Cs₆Tl₂YTe₄F₂₃ (No. 12) was studied in ML-DFT (r2SCAN), where its estimated derivative of the band gap with respect to ln V equals 2.01 eV.
Within ML-r2SCAN+rVV10, GeH₄In(GeH₃)F₄ (No. 12) is found to have an estimated derivative of the band gap with respect to ln V of 1.36 eV.
Within ML-r2SCAN+U, Sn₃Ge₂O₈ (No. 14) is found to have an estimated derivative of the band gap with respect to ln V of 2.18 eV.
Lu(SeO₃)F (No. 14) was studied in ML-DFT (r2SCAN), where its estimated derivative of the band gap with respect to ln V equals 0.96 eV.
Within ML-r2SCAN+U, BaNd₂Cr₂O₇ (No. 139) (remark: 4f levels left out) is found to have an estimated derivative of the band gap with respect to ln V of 3.37 eV.
Within ML-r2SCAN+U, Ti₂MoSi(PO₄)₆ (No. 146) is found to have an estimated derivative of the band gap with respect to ln V of -1.89 eV.
Within ML-r2SCAN+U, SrFeMn(PO₄)₃ (No. 161) is found to have an estimated derivative of the band gap with respect to ln V of -4.90 eV.
(NH₄)₄HgCl₆ (No. 128) was studied in ML-r2SCAN+rVV10, where its estimated derivative of the band gap with respect to ln V equals 0.43 eV.
Si9WO15 (P4/nbm) was studied in ML-DFT (r2SCAN), where its estimated derivative of the band gap with respect to ln V equals -0.68 eV.
Within ML-r2SCAN+U+rVV10, Rb₂Mo₃W₃Br₆Cl₈ (No. 2) is found to have an estimated derivative of the band gap with respect to ln V of 0.68 eV.
Within ML-DFT (r2SCAN), K₃NaB₄C₈ (No. 160) is found to have an estimated derivative of the band gap with respect to ln V of 0.30 eV.
Within ML-r2SCAN+rVV10, Ba₂Ca₂SbAsS (No. 3) is found to have an estimated derivative of the band gap with respect to ln V of 1.78 eV.
Ba₂ScFeO₆ (No. 225) was studied in ML-r2SCAN+U, where its estimated derivative of the band gap with respect to ln V equals -5.51 eV.
TlFeTe2 (C2/m) was studied in ML-r2SCAN+rVV10, where its estimated derivative of the band gap with respect to ln V equals 2.18 eV.
Within ML-r2SCAN+rVV10, N₁₃H₁₂S₂ (No. 18) is found to have an estimated derivative of the band gap with respect to ln V of 0.53 eV.
Within ML-DFT (r2SCAN), RbNaO (No. 62) is found to have an estimated derivative of the band gap with respect to ln V of -5.65 eV.
IrOF₄ (No. 14) was studied in ML-r2SCAN+rVV10, where its estimated derivative of the band gap with respect to ln V equals 0.26 eV.
Zn₂Co₃PdF₁₈ (No. 2) was studied in ML-r2SCAN+U+rVV10, where its estimated derivative of the band gap with respect to ln V equals 0.29 eV.
Within ML-DFT (r2SCAN), Na₂ScAgO₄ (No. 91) is found to have an estimated derivative of the band gap with respect to ln V of -1.07 eV.
RbSrVO4 (P-1) was studied in ML-DFT (r2SCAN), where its estimated derivative of the band gap with respect to ln V equals -0.66 eV.
Ag3Fe2S4 (Pnma) was studied in ML-DFT (r2SCAN), where its estimated derivative of the band gap with respect to ln V equals 0.95 eV.
Within ML-DFT (r2SCAN), tetragonal EuVO₄ (No. 141) is found to have an estimated derivative of the band gap with respect to ln V of -1.52 eV.
Within ML-r2SCAN+rVV10, SrCaCdHgTe₄ (No. 62) is found to have an estimated derivative of the band gap with respect to ln V of 0.58 eV.
CuMoO₄ (No. 13) was studied in ML-DFT (r2SCAN), where its estimated derivative of the band gap with respect to ln V equals 4.07 eV.